Estimates, from a fitted model

# ML-estimated E_g [eV]; ML-estimated optical dielectric constant; ML-estimated Debye temperature [K]; ML-estimated Knoop hardness [GPa]
Rb$_3$Bi$_{0.3}$Sb$_{1.7}$Br$_9$ 2.38, 4.34, 134, 0.55
RbYS1.96O0.04 3.98, 4.43, 294, 2.16
PrNiN$_3$ 0.75, 10.6, 424, 9.8
LiTl$_3$CrSe$_4$ 0.91, 8.6, 135, 1.17
SbSeCl 1.96, 8.3, 165, 0.71
Li$_{0.98}$Cs$_{0.02}$CaAlF$_6$ 12.38, 1.87, 496, 2.88
EuScAgS3 1.78, 7.3, 270, 2.18
Sb$_2$Se$_{2.32}$S$_{0.68}$ 1.22, 14.8, 181, 0.80
Sr$_2$NI$_{0.3}$Br$_{0.7}$ 2.37, 4.44, 256, 2.91
CsHfAgS3 2.01, 5.9, 190, 1.86
FeCrO$_4$ 1.16, 5.8, 472, 7.3
Ba$_{0.94}$Sr$_{0.06}$F$_2$ 10.38, 2.14, 284, 1.32
Ca$_2$CoAsO$_6$ 2.08, 4.31, 558, 10.0
Ga$_{0.878}$In$_{0.122}$As$_{0.18}$Sb$_{0.82}$ 0.61, 14.2, 266, 4.09
NiS$_{1.8}$Se$_{0.2}$ 0.40, 10.3, 401, 6.8
Co$_{0.15}$Pb$_{0.85}$GeMoO$_6$ 2.50, 4.62, 312, 4.14